Estimates for ideal, clean interfaces

Crystal; Method; Remark; Result
I4/mcm V5Si3(110) on Pnma PbCl2(100); ML-estimated r2SCAN+rVV10; this method failed a lab check: work of separation; ideal work of separation (W_sep) 1.78 J m-2
Pb(001) on a TiAl-terminated Ti₃AlN(111) (antiperovskite type) substrate; ML-estimated r2SCAN+rVV10; this method has passed no lab check, and failed one on pairs that react; separation work 1.92 J m-2
R-3m Sb(0001)/Pm-3n Nb₃Sn(111) interface; ML-estimated r2SCAN+rVV10; -; ideal work of separation (W_sep) 2.21 J m-2
Fm-3m Pd(100)/P6₃/mmc Zr(10-11) interface; ML-estimated r2SCAN+rVV10; -; ideal work of separation (W_sep) 5.28 J m-2
Fd-3m ZrW₂(111)/Fm-3m Co₂FeAl(111) interface; ML-estimated r2SCAN+rVV10; -; ideal work of separation (W_sep) 4.77 J m-2
Fm-3m Pb(110)/Pnma SrZrO₃(001) interface; ML-estimated r2SCAN+rVV10; this method failed a lab check: work of separation; ideal work of separation (W_sep) 0.52 J m-2
Pbam Ru₅Si₃(010)/P6₃/mmc Ta₂AlC(0001) interface; ML-estimated r2SCAN+rVV10; -; ideal work of separation (W_sep) 5.41 J m-2
Fm-3m Ir(111)/P-3m1 AgScSe₂(0001) interface; ML-estimated r2SCAN+rVV10; this method failed a lab check: work of separation; ideal work of separation (W_sep) 1.53 J m-2